# ML estimates for materials that may not exist (not simulated directly)

We ran ML-r2SCAN+rVV10 with HSE06 band edges on a hexagonal Zr2InN(0001)/hexagonal BN(0001) Schottky contact (remark: this method failed a lab check) and found that its Φ_Bn is 2.00 eV.